Surrogate-model predictions

cubic barium stannate (110) deposited on cubic Sc₄C₃(110) / ML-r²SCAN+rVV10 / work per unit area to separate the interface into two free surfaces: 2.94 J/m^2
orthorhombic calcium chloride (110) deposited on cubic gallium antimonide (110) / ML-r²SCAN+rVV10 / work per unit area to separate the interface into two free surfaces: 0.28 J/m^2
barium(110) on niobium nitride (110) / ML-r²SCAN+rVV10 (remark: this method has passed no lab check, and failed one on pairs that react) / reversible work per unit area to separate the interface into two free surfaces: 2.37 J/m^2
cubic YMg(110) deposited on cubic aluminum phosphide (100) / ML-r²SCAN+rVV10 (remark: this method failed a lab check: work of separation) / work per unit area to separate the interface into two free surfaces: 2.22 J/m^2
cubic silver(111) deposited on trigonal strontium metaantimonate (10-11) / ML-r²SCAN+rVV10 (remark: this method failed a lab check: work of separation) / work per unit area to separate the interface into two free surfaces: 0.87 J/m^2
lead(001) on yttrium disilicate (110) / ML-r²SCAN+rVV10 (remark: this method failed a lab check: a work of adhesion's change between two substrates) / reversible work per unit area to separate the interface into two free surfaces: 0.46 J/m^2
cubic bismuth ruthenate (111) deposited on cubic LaPb₃(111) / ML-r²SCAN+rVV10 / work per unit area to separate the interface into two free surfaces: 1.98 J/m^2
cubic dysprosium dihydride (111) deposited on cubic SrHg(110) / ML-r²SCAN+rVV10 / work per unit area to separate the interface into two free surfaces: 1.11 J/m^2
tetragonal indium(101) deposited on rhombohedral bismuth(01-12) / ML-r²SCAN+rVV10 / work per unit area to separate the interface into two free surfaces: 0.75 J/m^2
hexagonal strontium(10-11) deposited on hexagonal Hf₅Al₃N(10-10) / ML-r²SCAN+rVV10 / work per unit area to separate the interface into two free surfaces: 1.68 J/m^2
P63/mmc Co(0001) on Pnma TiSi(110) / ML-r²SCAN+rVV10 / work per unit area to separate the interface into two free surfaces: 3.52 J/m^2
cubic holmium arsenide (100) deposited on tetragonal zirconia(001) / ML-r²SCAN+rVV10 (remark: this method failed a lab check: work of separation) / work per unit area to separate the interface into two free surfaces: 0.95 J/m^2
hexagonal magnesium(10-10) deposited on cubic cobalt monosilicide (100) / ML-r²SCAN+rVV10 / work per unit area to separate the interface into two free surfaces: 2.19 J/m^2
cubic SrMg(110) deposited on cubic niobium nitride (100) / ML-r²SCAN+rVV10 / work per unit area to separate the interface into two free surfaces: 1.51 J/m^2
titanium disilicide (010) [Fddd] deposited on orthorhombic TaNi₃(001) / ML-r²SCAN+rVV10 / work per unit area to separate the interface into two free surfaces: 3.95 J/m^2
tetragonal Pt₃Ge(112) deposited on cubic NbIr₃(100) / ML-r²SCAN+rVV10 / work per unit area to separate the interface into two free surfaces: 4.53 J/m^2